MgGa2Se4 [Pbam, no. 55], (100) facet; ML-r2SCAN; ionization energy: 6.21 eV